an ML model of a learned potential predicts that amorphous Si85Y9Ta6 oxide has a density of 2.7 g/cm³.
ML-r²SCAN gives the (100) surface of Ga3P [C2/c] a work function of 4.4 eV.
ML-r2SCAN+U predicts that Li4MnO12W3 [P2] has a bulk modulus of 103 GPa.
ML-r2SCAN with HSE06 band edges gives the AlN(000-1)–Mg2Au interface (remark: this method failed a lab check) an electron barrier of 2.1 eV.
ML-r2SCAN+rVV10 with HSE06 band edges gives Fm-3m Pt(111)/R-3 MnTiO3(0001) (remark: this method failed a lab check) an electron barrier of 1.9 eV.
ML-r2SCAN+rVV10 gives melt-quenched amorphous Si0.11C0.32N0.41H0.16 (mass density 2.307 g cm⁻³) (remark: a learned potential made the glass) a formation energy of -0.4 eV/atom.
ML-HSE06 gives NaReH2Br8 [P-1] an estimated band gap of 0.6 eV.
ML-r2SCAN+rVV10 predicts that melt-quenched amorphous BaO-GeO2 (47 mol% GeO2, balance BaO) (remark: a learned potential made the glass) has a formation energy of -2.5 eV/atom.
ML-r²SCAN predicts that Ca in Al at 800 K has a free energy of segregation to grain boundaries of -1.1 eV.
ML-r2SCAN+rVV10 predicts that the (011) face of Ga2S2SrTe2 [Cccm] has an ionization potential of 6.0 eV.
ML-r2SCAN and HSE06 predicts that AgCuZr2F11 [P-1] has a static permittivity of 8.
ML-HSE06 predicts that Ba3TeO4Cl2 [C2] has an estimated band gap of 4.8 eV.
ML-HSE06 + spin-orbit coupling predicts that an InAs/AlxGa1−xSb (x = 0.0625) heterostructure on a (110) GaSb substrate (remark: this method failed a lab check) has a hole barrier from the first layer into the second of -0.6 eV.
ML-r2SCAN+rVV10 gives the (40-1) face of BiS3Sc3Te3 [Cm] a surface energy of 0.5 J/m².
ML-r2SCAN and r2SCAN+rVV10 predicts that AlCl5Mg [P-3m1] has a static permittivity of 4.3.
ML-r²SCAN predicts that Fe2MnMo3Ni9Ru3 [P4/mmm] has a plasma frequency of 3.4 eV.
ML-r²SCAN predicts that AlCo3Ga2 [P-3m1] has a bulk modulus of 184 GPa.
an ML model of a dielectric-dependent hybrid + spin-orbit coupling gives a Ba0.5Pb0.5Zr0.25Ti0.75O3/SrTixGe1−xO3 (x = 0.75) heterostructure on a (001) SrTiO3 substrate (remark: this method failed a lab check) a hole barrier from the first layer into the second of 0.7 eV.
ML-r²SCAN predicts that AsKO3 [P212121] has an electronic permittivity by r2SCAN of 2.5.
ML-r²SCAN predicts that a-Co44B38Ir18 (remark: a learned potential made the glass; the modulus is about 15% above a fully relaxed glass's) has a Young's modulus of 195 GPa.
ML-r2SCAN+rVV10 gives Bi2K4LiNa [P63/mmc] a hole mass of 2.6 m_e.
ML-r2SCAN+rVV10 gives amorphous Ta46Zr8S30Se16 (remark: a learned potential made the glass) a Young's modulus of 104 GPa.
ML-r²SCAN predicts that the (11-2) face of GaH4K [P21/c] has an ionization potential of 6.4 eV.
ML-PBE0 gives BeLa2S2 [I41/amd] (remark: without LO-TO splitting) a top optical phonon of 522 cm⁻¹.
an ML model of a dielectric-dependent hybrid + spin-orbit coupling gives a β-Al0.75In0.5Ga0.75O3/β-(AlxGa1−x)2O3 (x = 0.625) heterostructure on a (−201) β-Al0.75In0.25GaO3 substrate (remark: this method failed a lab check) a hole barrier from the first layer into the second of 0.6 eV.
ML-r²SCAN gives the a-SiO2/a-HfO2 interface with Lu–Ca oxide interlayer (cation ratio 75:25) (remark: a learned potential made the glass; this method failed a lab check; the HfO2 is largely crystalline) a threshold shift of -0.42 V.
ML-r²SCAN gives the (11-20) face of ordered Mg0.5Hg0.5S [P3m1] a surface energy of 0.4 J/m².
ML-HSE06 + spin-orbit coupling predicts that an InxGa1−xAs (x = 0.3125)/In0.75Al0.25As0.6875Sb0.3125 heterostructure on a (001) GaSb substrate (remark: this method failed a lab check) has an electron barrier from the first layer into the second of 0.4 eV.
ML-HSE06 + spin-orbit coupling predicts that an InxGa1−xAs (x = 0.5625)/InP heterostructure on a (001) In0.625Al0.375As substrate (remark: this method failed a lab check) has a hole barrier from the first layer into the second of 0.4 eV.
ML-HSE06 gives AgPaS3 [C2/m] an estimated band gap of 1.9 eV.
ML-r²SCAN gives C12Ca [P6/mmm] a plasma frequency of 5.3 eV.
ML-r2SCAN, quasi-harmonic to first order predicts that Mo4Ni30Si6Zn15 [Im-3m] has a mean linear thermal expansion at 300 K by r2SCAN of 12 10⁻⁶/K.